ML-r2SCAN+rVV10 gives amorphous Y32Ge16Se52 (remark: a learned potential made the glass) a Young's modulus E of 48 GPa.
ML-r2SCAN+rVV10 predicts that non-crystalline Si0.69La0.31O1.02N0.55 (remark: a learned potential made the glass) has a Young's modulus E of 103 GPa.
ML-DFT (r2SCAN) gives a-Fe66B27Zr7 (remark: a learned potential made the glass; the modulus is about 15% above a fully relaxed glass's) a Young's modulus E of 180 GPa.
ML-r2SCAN+rVV10 predicts that non-crystalline TeO2-Al2O3 (molar ratio 76.5:23.5) (remark: a learned potential made the glass) has a Young's modulus E of 58 GPa.
ML-r2SCAN+rVV10 gives non-crystalline Al2O3-In2O3-TeO2 (molar ratio 35:31.7:33.3) (remark: a learned potential made the glass) a Young's modulus E of 101 GPa.
ML-r2SCAN+rVV10 gives amorphous Co88Lu12 oxide (remark: a learned potential made the glass) a Young's modulus E of 110 GPa.
ML-r2SCAN+rVV10 predicts that amorphous Si77Al12Ge11 oxide (remark: a learned potential made the glass) has a Young's modulus E of 67 GPa.
ML-DFT (r2SCAN) predicts that a-Fe40Hf39P14B7 (remark: a learned potential made the glass; the modulus is about 15% above a fully relaxed glass's) has a Young's modulus E of 127 GPa.
ML-r2SCAN+rVV10 gives amorphous Sb31Ge47Se22 (remark: a learned potential made the glass) a Young's modulus E of 42 GPa.
ML-r2SCAN+rVV10 predicts that non-crystalline La0.71Si0.19B0.1O0.87N0.49 (remark: a learned potential made the glass) has a Young's modulus E of 78 GPa.
ML-r2SCAN+rVV10 predicts that non-crystalline Al0.63Y0.23Sr0.14O0.66N0.52 (remark: a learned potential made the glass) has a Young's modulus E of 129 GPa.
ML-r2SCAN+rVV10 gives non-crystalline Ge42Te33As25 (remark: a learned potential made the glass) a Young's modulus E of 33 GPa.
ML-r2SCAN+rVV10 gives amorphous B61Hf20H19 at 1.640 g/cm³ (remark: a learned potential made the glass) a Young's modulus E of 140 GPa.
ML-r2SCAN+rVV10 predicts that amorphous Nb31Sn29Ti23W17 oxide (remark: a learned potential made the glass) has a Young's modulus E of 80 GPa.
ML-r2SCAN+rVV10 predicts that a-Hf70Sb30 (remark: a learned potential made the glass) has a Young's modulus E of 100 GPa.
ML-r2SCAN+rVV10 predicts that amorphous Si72N20O8 at 2.595 g/cm³ (remark: a learned potential made the glass) has a Young's modulus E of 142 GPa.